Surrogate-model predictions

Compound & Space group & Case & Functional & Remark & Result \\
\hline
α-quartz O$_{2}$Si & P3$_{2}$21 & nitrogen–carbon complex (N$_{i}$–C$_{i}$) & surrogate HSE06 & - & pairing energy (neutral defects, positive means attraction) 3.47 eV \\
alpha-quartz GeO$_{2}$ & P3$_{1}$21 & nitrogen–zirconium complex (N$_{i}$–Zr$_{Ge}$) & ML-HSE06 & shallow levels aren't counted & ε(0/-1) − E$_{v}$ 3.34 eV \\